Surrogate-model predictions

ZrO2 in P21/c, vacancy-mediated Ca diffusion, monoclinic, on Zr's site, paired with a vacancy of Zr, charge -6
functional: surrogate r2SCAN
long-range migration barrier: 2.49 eV